Please note that all values here are machine-learned estimates of the indicated method's results, not actual calculations or measurements. Some random noise has been added.

Method: ML-estimated r2SCAN; property: energy of segregation (dopant at the optimal interface site minus dopant in the semiconductor); structure: the ScCu/Si(001) heterointerface hosting C occupying one Si site (remark: an idealized interface); value: -1.68 eV.
The ML-estimated r2SCAN data give the segregation energy (best interface site versus semiconductor bulk, negative values favour pile-up) for the V3Ge/Si(110) heterointerface hosting one Zr atom in an interstitial position (remark: an idealized interface) as -2.62 eV.
With ML-estimated r2SCAN, the dopant segregation energy for the Zn interstitial at the junction of Mo3Ga and Si(110) (remark: an idealized interface) is about -1.6 eV.
At the ML-estimated r2SCAN level, the interfacial dopant segregation energy for the Si_Ge substitutional defect where amorphous HfO2 meets Ge(001) (remark: an idealized interface; a learned potential made the glass) is -1.79 eV.
For a system consisting of substitutional As at the interface of Si(111) with an overlayer of MoAl5 (remark: an idealized interface), the ML-estimated r2SCAN dopant segregation energy (positive if the dopant prefers the semiconductor interior to every interface site) is about -1.0 eV.
Entry for the Ca/Si(110) heterointerface hosting the Hf interstitial (remark: an idealized interface): ML-estimated r2SCAN energy of segregation (dopant at the optimal interface site minus dopant in the semiconductor) = about -2.3 eV.
The value we adopt for the ML-estimated r2SCAN segregation energy per atom (most stable interface position minus a position inside the semiconductor) of the S-on-Si substitution sitting between the Pt film and the Si(001) surface (remark: an idealized interface) is -2.1 eV.
